Calculated results with some random noise added

approximate r2SCAN run on HfO2 [Pca21], interstitial S, q = -2, polar orthorhombic finished: migration energy (along [0 0 1]) = 0.84 eV